Estimated by a model fitted to DFT

ML-predicted r²SCAN+rVV10 predicts that cubic BN(111)B/rhombohedral TlSbTe2(0001) has a work of separation of 0.48 J/m². ML-predicted r²SCAN+rVV10 predicts that P42/mnm IrO2(110) on P63/mmc CuS(0001) has a work of separation of 1.49 J/m². ML-predicted r²SCAN+rVV10 predicts that monoclinic MoO2(100)/hexagonal Ru(0001) has a work of separation of 2.57 J/m². ML-predicted r²SCAN+rVV10 gives Au(111)/NbB(111) (CrB type) (remark: this method has passed no lab check, and failed one on pairs that react) a work of separation of 2.87 J/m². ML-predicted r²SCAN+rVV10 gives orthorhombic ScSi(010)/cubic Cr(100) a work of separation of 2.31 J/m². ML-predicted r²SCAN+rVV10 gives P-3m1 PtSe2(0001) on Pmmn TaNi3(001) a work of separation of 1.85 J/m². ML-predicted r²SCAN+rVV10 predicts that cubic VN(100)/orthorhombic WP2(111) has a work of separation of 1.79 J/m². ML-predicted r²SCAN+rVV10 predicts that P63/mmc Zr2InN(0001) on Immm Na2PtO2(001) (remark: this method failed a lab check: work of separation) has a work of separation of 1.98 J/m². ML-predicted r²SCAN+rVV10 predicts that cubic InTe(111)/hexagonal Ti3Al(0001) has a work of separation of 2.14 J/m². ML-predicted r²SCAN+rVV10 predicts that tetragonal ZnGa2Se4(001)/cubic VFeSb(100) has a work of separation of 2.08 J/m². ML-predicted r²SCAN+rVV10 predicts that P4/mmm SrNb4O6(001) on I4/mcm W2B(211) has a work of separation of 1.84 J/m². ML-predicted r²SCAN+rVV10 predicts that cubic TmTl(111)/hexagonal MoSe2(0001) (remark: this method failed a lab check: work of separation) has a work of separation of 1.21 J/m². ML-predicted r²SCAN+rVV10 gives Cc Cu2GeSe3(010) on F-43m GaAs(110) a work of separation of 1.42 J/m². ML-predicted r²SCAN+rVV10 gives orthorhombic Ir2Si(010)/cubic ScAs(100) a work of separation of 2.27 J/m². ML-predicted r²SCAN+rVV10 predicts that hexagonal Ti(10-11)/hexagonal LiPd(10-10) has a work of separation of 4.06 J/m². ML-predicted r²SCAN+rVV10 predicts that cubic Pt(110)/monoclinic Ni3Sn4(100) has a work of separation of 4.07 J/m². ML-predicted r²SCAN+rVV10 predicts that rhombohedral SrZrN2(10-14)/orthorhombic CdUO4(010) has a work of separation of 1.17 J/m². ML-predicted r²SCAN+rVV10 gives hexagonal TaB2(10-12)/orthorhombic PbO(100) (remark: this method failed a lab check: work of separation) a work of separation of 1.03 J/m². ML-predicted r²SCAN+rVV10 predicts that hexagonal Zr5Si3(10-10)/orthorhombic SrNbO3(100) has a work of separation of 2.52 J/m². ML-predicted r²SCAN+rVV10 predicts that R32 Ni3Se2(01-12) on I-42m Cu2HgSiTe4(001) (remark: this method failed a lab check: work of separation) has a work of separation of 0.42 J/m². ML-predicted r²SCAN+rVV10 gives orthorhombic PtSi(011)/tetragonal Sn(101) a work of separation of 1.57 J/m². ML-predicted r²SCAN+rVV10 predicts that hexagonal InGaO3(10-12)/trigonal Pr2O3(0001) has a work of separation of 1.62 J/m². ML-predicted r²SCAN+rVV10 gives cubic LaNi2(100)/orthorhombic Sr2Si(001) (remark: this method failed a lab check: work of separation) a work of separation of 1.78 J/m². ML-predicted r²SCAN+rVV10 predicts that Ca(111) on ZnO(11−20) (wurtzite structure) (remark: this method failed a lab check: a work of adhesion's change between two substrates) has a work of separation of 2.01 J/m².